ML estimates for possibly hypothetical materials (not simulated directly)

At the ML-r2SCAN+U level, the Ti2O3F2(010) surface in Cmmm, no. 65 (from the bulk band edges) shows a VBM depth below vacuum of 8.50 eV.
According to ML-DFT (r2SCAN), Fe3Ti in C2/m, no. 12 has a plasma frequency of 4.18 eV.
According to an ML model of a dielectric-dependent hybrid+SOC, the junction between β-Al0.5Ga1.5O3 and β-Al1.25In0.5Ga0.25O3 (substrate: β-Al1.5Ga0.5O3(−201)) (remark: this method failed a lab check) has a VBO (β-Al0.5Ga1.5O3 relative to β-Al1.25In0.5Ga0.25O3) of -0.23 eV.
According to ML-DFT (r2SCAN), CaBi4O9 in P-3 has a modulus of rigidity of 35.4 GPa.
At the ML-DFT (r2SCAN) level, the (110) surface of GaTi4AlO8 in F-43m shows a work function Φ of 3.56 eV.
At the ML-DFT (r2SCAN) level, CuMgSi2O6 in C2/c shows a conduction-band effective mass of 19.9 m_0.
According to ML-DFT (r2SCAN), RhAu3Zn4 in P4/mmm, no. 123 has a plasma frequency of 6.80 eV.
At the ML-hybrid DFT (HSE06) level, Sc7CoAg8O16 in P-1, no. 2 shows an ion-clamped dielectric constant of 5.07.
According to ML-r2SCAN+rVV10, a neutral vacancy on the As sublattice in Sb3AsS6 in Pmc2_1, no. 26 (As-rich chemical potentials) has an E_form of 1.92 eV.
According to ML-DFT (r2SCAN), the Cr2In3NiO12(010) surface in P-1, no. 2 has a VBM depth below vacuum of 7.18 eV.
According to ML-DFT (r2SCAN), the (112) surface of ErYAl in Pnma has a work function Φ of 3.46 eV.
According to ML-DFT (r2SCAN), Sr2ZrGeO6 in R-3, no. 148 has a predicted electronic band gap of 4.97 eV.
According to ML-r2SCAN with HSE06 band edges, Y2In on GaN(000-1) (remark: this method failed a lab check) has a barrier height ΦBn of 0.55 eV.
At the ML-DFT (r2SCAN) level, the (010) surface of CuSnAlTe3 in Cm (from the bulk band edges) shows a VBM depth below vacuum of 4.57 eV.
At the ML-RPBE level, the KAu4Ca2(100) surface in I-4c2, no. 120 shows an E_ads(Cl) from RPBE of -2.04 eV.
According to ML-DFT (r2SCAN), the CaLaInZn(100) surface in P4mm, no. 99 has a specific surface energy of 0.96 J/m2.
According to ML-r2SCAN with hybrid band edges, amorphous Ga0.5Zn0.5O0.91N0.23 on 4H-SiC (remark: a learned potential made the glass; this method failed a lab check) has a CBO (Ga0.5Zn0.5O0.91N0.23 relative to 4H-SiC) of -1.46 eV.
At the ML-r2SCAN+rVV10 level, Ba3HgBr4F4 in P4mm, no. 99 shows an effective mass (holes) of 2.59 m_0.
According to ML-r2SCAN and r2SCAN+rVV10, LaScSe3 in Pnma, no. 62 has a static εr of 21.5.
At the ML-r2SCAN+rVV10 level, Si51Te38Se11 glass (remark: a learned potential made the glass) shows a Young's modulus of 30.1 GPa.
At the ML-DFT (r2SCAN) level, Mn/W site exchange in W6Mn7 in R-3m, no. 166 (charge: 0) shows a total energy change on exchanging the positions of two nearby atoms of 0.32 eV.
At the ML-r2SCAN with hybrid band edges level, the a-Al0.6B0.4O1.5/InP interface (remark: a learned potential made the glass; this method failed a lab check) shows a CBO (Al0.6B0.4O1.5 relative to InP) of 3.78 eV.
At the ML-DFT (r2SCAN) level, the Al7PtSn8(001) surface in P-1, no. 2 shows a CO adsorption energy (r2SCAN) of -0.52 eV.
At the ML-r2SCAN+rVV10 with HSE06 band edges level, Pca21 CoAsS(010) on P41212 SiO2(001) shows a VBO (CoAsS relative to SiO2) of 2.90 eV.
According to ML-HSE06 with spin-orbit coupling where it matters, averaged at 300 K, over all directions, LiZnGaS3 in I-42d, no. 122 (carriers: holes) has an average effective mass of holes with the HSE06 hybrid functional of 0.97 m_0.
At the ML model of a learned potential level, As30Se14S56 glass shows a mass density of 3.03 g cm⁻³.
At the ML-DFT (r2SCAN) level, GdAl3 in Cmcm (remark: without LO-TO splitting) shows a highest phonon wavenumber at q = 0 (without LO–TO splitting) of 341 cm⁻¹.
According to ML-hybrid DFT (HSE06), 48.2Sc2O3·33.6Al2O3·18.2SiO2 glass (remark: a learned potential made the glass) has a predicted gap with tail states of 5.33 eV.
At the ML-DFT (r2SCAN) level, Hf2CoPdFe in P-1, no. 2 shows a bulk modulus B of 153 GPa.
At the ML-r2SCAN+D3 level, Ga9Ge18Si16Te57 glass (remark: a learned potential made the glass) shows a predicted band gap (tail states excluded) of 1.17 eV.
At the ML-r2SCAN+rVV10 level, 1T-TaS2/1L-GaSe shows an unrelaxed work of adhesion of 0.27 J/m2.
According to ML-hybrid DFT (HSE06), Ge2OTe in R-3 has a predicted electronic band gap of 0.88 eV.